Calculated results with some random noise added

| compound | space group | case | functional | remark | result |
|---|---|---|---|---|---|
| Si | Fd-3m | Al migration by the vacancy mechanism, diamond-cubic, on Si's site, paired with a vacancy of Si, charge -1 | approximate DFT-r2SCAN | In r2SCAN, at the lowest form, the triplet lies only +0.06 eV from the closed shell before it relaxes, and it has a path only in the smaller cell | 3D migration energy barrier E$_m$ 1.75 eV |
| monoclinic HfO$_2$ | P2$_1$/c | Ba atom occupying a Hf lattice site neighboring a vacancy on the O sublattice | approximate DFT-HSE06 | - | pairing energy (> 0 is attractive) for Ba$_{\mathrm{Hf}}$ (q = -2) + V$_{\mathrm{O}}$ (q = 0) ⇌ (Ba$_{\mathrm{Hf}}$–V$_{\mathrm{O}}$) (q = -2) 0.71 eV |